| compound | method | mass density (ρ) [g/cm³] |
|---|---|---|
| melt-quenched amorphous Ga14As8Te21S57 (at.%) | an ML model of a learned potential | 3.69 |
| amorphous Si67Y33 oxynitride with 12% N | an ML model of a learned potential | 3.37 |
| melt-quenched amorphous (TiO2)0.742(La2O3)0.258 | an ML model of a learned potential | 5.21 |
| non-crystalline 88SiO2–9MgO–3TiO2 (mol%) | an ML model of a learned potential | 2.21 |
| amorphous As52Ga6Si5Se32Te5 | an ML model of a learned potential | 4.40 |
| amorphous Ti43La39Si18 oxide | an ML model of a learned potential | 4.91 |
| amorphous Si50Y27Sr23 oxide | an ML model of a learned potential | 3.69 |
| melt-quenched amorphous Ga9Ge23S68 (at.%) | an ML model of a learned potential | 2.58 |
| melt-quenched amorphous Si0.72Mg0.28O1.008N0.474 | an ML model of a learned potential | 2.68 |
| amorphous Sb78Ti10Y8Sc4 oxide | an ML model of a learned potential | 4.45 |
| melt-quenched amorphous As7Sb12Te81 (at.%) | an ML model of a learned potential | 5.94 |
| melt-quenched amorphous Ge50Te36S14 (at.%) | an ML model of a learned potential | 4.96 |
| amorphous As35Te46S19 | an ML model of a learned potential | 4.83 |
| melt-quenched amorphous Si8Sb6Se78S8 (at.%) | an ML model of a learned potential | 3.88 |
| melt-quenched amorphous Ge23Sb27Se26S24 (at.%) | an ML model of a learned potential | 4.50 |
| melt-quenched amorphous Si13Sb19S68 (at.%) | an ML model of a learned potential | 2.84 |
| amorphous Si46Sr39Al15 oxide | an ML model of a learned potential | 3.33 |
| amorphous Sb78Y12Ag10 oxynitride with 34% N | an ML model of a learned potential | 5.18 |
| melt-quenched amorphous (La2O3)0.248(SiO2)0.45(Al2O3)0.186(Ta2O5)0.116 | an ML model of a learned potential | 4.83 |
| melt-quenched amorphous Ge15As21Te64 (at.%) | an ML model of a learned potential | 5.29 |
| melt-quenched amorphous Ge7Si15Te34Se44 (at.%) | an ML model of a learned potential | 4.19 |
| amorphous Ga60S40 | an ML model of a learned potential | 3.95 |
| melt-quenched amorphous Si0.61Mg0.39O0.944N0.444 | an ML model of a learned potential | 2.74 |
| melt-quenched amorphous Ge42As9Sb4S45 (at.%) | an ML model of a learned potential | 3.74 |